Estimates, from a fitted model

Table. ML-estimated formation enthalpy [eV/atom].
LaO4: -2.0
YSi3N5: -1.5
LuY: -0.10
TlNbN2O6 (space group Pna21, #33): -1.0
WSeO5: -1.6
ZrB3: -0.79
In3Ni8: -0.13
Fe7Y2: -0.09
Al0.1Ga0.9N (space group F-43m, #216): -0.80
Bi3MnF11: -2.5
MnH2SeO4: -1.3
Rb0.1Li0.9O2: -1.0
CaH4I2O2: -1.3
CuAsO5.49Se0.01H4: -1.1
Cu4Sn: -0.03
Ga3Yb: -0.47
NiB2: -0.15
Pt2Y3: -1.0
InCsO2: -1.8
Br3O: -0.11
CaC4O4: -1.3
MgNa: 0.02
RbCl3: -1.2
AsAu3: 0.07